Predictions of a model fitted to DFT for real and hypothetical materials (not simulated directly):

## MgAl2Te4 [Pc]
ML-r2SCAN meta-GGA results
bulk modulus: 28.6 GPa